Estimated by a model fitted to DFT

[estimated r2SCAN+rVV10] Ti5Si3 (10-10)/HfO2 (011) (Pbca) interface (remark: this method failed a lab check: work of separation): work of separation per unit area = 2.4 J m-2
[estimated r2SCAN+rVV10] Ti2C (111)/CaI2 (0001) interface (remark: this method failed a lab check: work of separation): work of separation per unit area = 0.4 J m-2
[estimated r2SCAN+rVV10] LaCuOSe (101)/SrCaSi (101) interface: work of separation per unit area = 1.1 J m-2
[estimated r2SCAN+rVV10] VRh3 (100)/LaCu2 (0001) interface: work of separation per unit area = 3.8 J m-2
[estimated r2SCAN+rVV10] LuIr2 (100)/Au (111) interface: work of separation per unit area = 3 J m-2
[estimated r2SCAN+rVV10] YZn (111)/MoGe2 (001) interface: work of separation per unit area = 3 J m-2
[estimated r2SCAN+rVV10] R-3m CuCrO2(1-102) on P63/mmc BN(0001): work of separation per unit area = 0.5 J m-2
[estimated r2SCAN+rVV10] AlP (110)/SiS2 (010) interface: work of separation per unit area = 0.2 J m-2
[estimated r2SCAN+rVV10] VB (111)/Mn5Ge3 (10-10) interface: work of separation per unit area = 3.3 J m-2
[estimated r2SCAN+rVV10] Pm-3m TmAu(111) on Pm-3m ThRh3(111): work of separation per unit area = 3.1 J m-2
[estimated r2SCAN+rVV10] CaF2 (110)/cubic C (100) interface: work of separation per unit area = 0.6 J m-2
[estimated r2SCAN+rVV10] Mo2N (001)/Na (100) interface: work of separation per unit area = 1.1 J m-2